Note: every value here is a machine-learned estimate of the named method's result; none was calculated or measured. Some random noise has been added.

In the case of Au(111) on NiSi₂(110) with 6.1 boron atoms per square nanometre where the two meet (remark: this method has passed no lab check, and failed one on pairs that react), the interfacial work of separation (both surfaces relaxed, impurity retained by the one that binds it more strongly) from surrogate r²SCAN+rVV10 is 2.2 J/m^2.
The surrogate r2SCAN prediction for the relaxed work of adhesion of VC(001) coated with In(101), with nitrogen at a coverage of 0.56 ML at the boundary (remark: not checked against measurements) is 0.73 J/m^2.
Density functional theory with surrogate HSE06 puts the Eb for neutral defects (positive = bound) for interstitial Sc next to interstitial W in HfZrO4 (Pc, an ordered alloy) at about 0.26 eV.
For a system consisting of a film of Ir(001) on LiTaO₃(10-10) with 5.0e14 atoms/cm² of titanium at the interface (remark: not checked against measurements), the surrogate r2SCAN interfacial work of separation (both surfaces relaxed, impurity retained by the one that binds it more strongly) is about 2.1 J/m^2.
At the surrogate HSE06 level, the complex binding energy (neutral pair from neutral constituents, positive means attraction) for a substitutional rhenium impurity paired with a hydrogen interstitial defect in α-Ge is 2.3 eV.
In the case of the Sb_Si substitutional defect at an interface site in the YSi/SiGe(001) stack (remark: an idealized interface), the segregation energy per dopant atom from surrogate r2SCAN is -1.3 eV.
Estimated best-site segregation energy for the ScPd₂Ga (relaxed from COD 1523491)/Si(001) heterointerface hosting nitrogen at an interstitial site (remark: an idealized interface) (surrogate r2SCAN): about -1.8 eV.
For the Ir(111)-on-RuO₂(110) interface carrying fluorine impurities at 1.3e15 cm⁻² (remark: not checked against measurements), the relaxed adhesion energy (work per area to split the interface, minimized over which surface keeps the impurity) expected from surrogate r2SCAN is 0.4 J/m^2.
With surrogate r2SCAN, the dopant segregation energy for interstitial carbon where NbAl₃ meets Si(111) (remark: an idealized interface) is -2.80 eV.
With exchange and correlation described by surrogate r²SCAN+rVV10, the work of separation after relaxation for an interface holding 4.8e14 atoms/cm² of carbon between Pd(001) and YOF(0001) (remark: this method failed a lab check: a work of adhesion's change between two substrates) is 0.38 J/m^2.
The surrogate HSE06 value of the binding energy of the complex (isolated defects minus complex) for neutral pair from neutral constituents for a Br–Ru defect pair (Br_P–Ru_i) in zinc-blende gallium phosphide is 0.5 eV.
Within surrogate r2SCAN, the interfacial segregation energy for one boron atom in place of a host Si atom sitting between the Rh film and the SiGe(001) surface (remark: an idealized interface) comes to about -0.2 eV.
Checked the surrogate HSE06 interstitial binding energy (relative to the existing neutral cluster and a distant neutral interstitial, positive if bound) for a vacant site bordered by three Mg in substitutional positions in diamond cubic Si (Fd-3m) after capturing the hydrogen interstitial and got 2.29 eV.
Surrogate r2SCAN predicts the segregation energy (minimum dopant energy over interface sites minus its energy within the semiconductor) for indium on a host lattice site located at the Si(110)/Ti₃Cu₄ boundary (remark: an idealized interface) to be -1.3 eV.
